Machine-learning estimates, not calculations

estimated r2SCAN+rVV10 run on Cmcm ScSi(010) on Fddd RuAl2(001) (remark: this method failed a lab check: work of separation) finished: work of separation W_sep = 2.41 J/m^2
estimated r2SCAN+rVV10 run on P63/mmc Ti2GaC(0001) on P63/mmc Ti2AlN(0001) finished: work of separation W_sep = 5.04 J/m^2
estimated r2SCAN+rVV10 run on Mo3Te4(01-12) grown on ScTaO4(110) (remark: this method failed a lab check: work of separation) finished: work of separation W_sep = 0.55 J/m^2
estimated r2SCAN+rVV10 run on P6/mmm HfB2(10-11) on P63/mmc Zr(10-11) finished: work of separation W_sep = 4.17 J/m^2
estimated r2SCAN+rVV10 run on Immm V3B4(001) on Fm-3m PbSe(100) (remark: this method failed a lab check: work of separation) finished: work of separation W_sep = 2.13 J/m^2
estimated r2SCAN+rVV10 run on P63/mmc Zr(10-11) on Imma Zn2SnO4(001) [spinel (100)] (remark: this method failed a lab check: work of separation) finished: work of separation W_sep = 4.13 J/m^2
estimated r2SCAN+rVV10 run on NbIr(100) grown on TaS3(10-2) finished: work of separation W_sep = 2.84 J/m^2
estimated r2SCAN+rVV10 run on FeAl6(001) grown on CoSi2(111) finished: work of separation W_sep = 2.82 J/m^2
estimated r2SCAN+rVV10 run on Os(0001) grown on hexagonal C(0001) finished: work of separation W_sep = 0.65 J/m^2
estimated r2SCAN+rVV10 run on ScRh3(110) grown on Sb2Te(0001) finished: work of separation W_sep = 2.77 J/m^2
estimated r2SCAN+rVV10 run on SrNbO3(010) grown on SrN2O6(100) (remark: this method failed a lab check: work of separation) finished: work of separation W_sep = 2.55 J/m^2
estimated r2SCAN+rVV10 run on Au(001)–TiSi2(010) (C54 structure) interface (remark: this method has passed no lab check, and failed one on pairs that react) finished: work of separation W_sep = 2.67 J/m^2